Q: What does ML-r2SCAN+rVV10 with HSE06 band edges give for a trigonal TiSe2(0001)/ferroelectric orthorhombic ZrO2(110) stack (remark: this method failed a lab check)?
A: The electron barrier is 3.93 eV.

Q: What does ML-DFT-r2SCAN give for BiCu6Y12 (No. 204)?
A: The energy of formation is -0.25 eV/atom.

Q: What does ML-DFT-r2SCAN give for a LaZr gate electrode on ZrO2 (remark: a learned potential made the glass)?
A: The unrelaxed work of separation is 3.60 J/m².

Task: estimate the ML-HSE06 + spin-orbit coupling result for GaAs/In0.1875Al0.25Ga0.5625As0.25P0.75 on GaAs(001) (remark: this method failed a lab check).
Answer: electron barrier from the first layer into the second 0.23 eV

Task: estimate the ML-r2SCAN+U+rVV10 result for VTl2LiCl6 (No. 12).
Answer: mean electron mass 11.1 m_e

Task: estimate the ML-r2SCAN+rVV10 result for CoSO3·5H2O (No. 1).
Answer: hole mass 17.2 m_e

Q: What does ML-DFT-r2SCAN give for amorphous 63.9Nb2O5·36.1GeO2 (remark: a learned potential made the glass)?
A: The static dielectric constant is 17.7.

Task: estimate the ML-DD-RSH-CAM with spin-orbit coupling result for W3TeSe5 (No. 12).
Answer: predicted band gap 1.13 eV